Estimates, from a fitted model

ML-estimated bulk modulus [GPa]
Ho5B6 (No. 65) = 111
Ba0.74La0.26FeO2.833 = 141
TlKGeIBr3 = 12.5
Rb3TiO6H6 = 27.9
B2OPrRh2 = 201
GeRhSe = 135
Ag1.8Cu1.2N0.98O0.05 = 94
Si4H2S7O16 = 22.8